Learned estimates of DFT results for real and hypothetical materials (not calculations).

Formula & Theory & Remark & per-atom formation energy [eV atom⁻¹] \\
\hline
amorphous Ge11Si18S71 & ML-r²SCAN+D3 & a learned potential made the glass & -0.42 \\
amorphous Al76Sb24 oxide & ML-r2SCAN meta-GGA & a learned potential made the glass & -2.75 \\
amorphous Sb8Si8As9S65Se10 & ML-r²SCAN+D3 & a learned potential made the glass & -0.16 \\
Y$_{18}$Ge$_{17}$Si$_{24}$Sb$_{17}$Se$_{24}$ glass & ML-r²SCAN+D3 & a learned potential made the glass & -0.59 \\